Surrogate-model predictions for real and hypothetical materials (not first-principles results)

non-crystalline HfO$_2$-TiO$_2$-SiO$_2$-Ta$_2$O$_5$ (molar ratio 70.4:19.4:8.2:2) | ML-r2SCAN+rVV10 (remark: a learned potential made the glass) | gravimetric density: 7.9 g/cc
non-crystalline Al$_{40}$Se$_{34}$In$_{26}$ | ML-r2SCAN+rVV10 (remark: a learned potential made the glass) | per-atom formation energy: -0.5 eV/atom
largely disordered Al$_3$Pt gate electrode on amorphous HfO$_2$ | ML-r²SCAN (remark: a learned potential made the glass; this method failed a lab check) | EWF: 3.5 eV
ZnZrCo2 (space group P4/mmm), (311) surface | ML-r²SCAN | γ$_{surf}$: 2.1 J m⁻²
As6LaSn (space group Pm-3) | ML-GGA-PBEsol | ΔE$_f$: -0.4 eV/atom
RbNiO2 (space group Cmcm), (110) surface | ML-r2SCAN+U | E$_{vac}$ − E$_{VBM}$: 2.8 eV
Cu$_2$B$_2$SeS$_3$ (space group C2), Br$_\text{S}$ | ML-r2SCAN with HSE06 band edges (remark: further charges may be stable) | (0/-1) charge transition level above the VBM: 2.2 eV
CaSn$_2$O$_3$ (space group C2/c), (110) face, from the bulk band edges | ML-r²SCAN | E$_{vac}$ − E$_{VBM}$: 4.6 eV
Rb$_2$KMg$_2$H$_7$ (space group I4/mmm) | ML-r2SCAN+rVV10 | hole mass: 1.4 m₀
Ca$_3$B$_2$N$_4$ (space group C2/c), B$_\text{Ca}$ | ML-HSE (remark: further charges may be stable) | (+1/0) charge transition level above the VBM: 2.7 eV
crystalline ScTiN$_2$ gate electrode on amorphous HfSiO$_4$, interfacial oxygen 2 nm⁻² | ML-r²SCAN (remark: a learned potential made the glass) | rigid work of separation: 2.5 J m⁻²
non-crystalline SiO$_2$-Y$_2$O$_3$ (molar ratio 85.7:14.3) | ML-r²SCAN (remark: a learned potential made the glass) | ΔE$_{form}$: -3.1 eV/atom
Immm K2PtS2(001) on Pna21 MgGeN2(100) | ML-r2SCAN+rVV10 (remark: this method failed a lab check) | work of separation: 0.6 J m⁻²
Al$_{0.375}$In$_{0.625}$Sb/GaSb heterojunction on a (001) GaAs$_{0.375}$Sb$_{0.625}$ substrate | ML-HSE06 with spin–orbit coupling (remark: this method failed a lab check) | band offset CBM(GaSb) − CBM(In$_{0.625}$Al$_{0.375}$Sb): 0.1 eV
Ca$_3$V$_2$O$_8$ (space group C2/m) | ML-r²SCAN (remark: without LO-TO splitting) | highest optical phonon frequency at Γ: 897 cm-1
SnPb$_2$Se$_3$ (space group Immm) | ML-r2SCAN+rVV10 | predicted VBM–CBM gap: 0.2 eV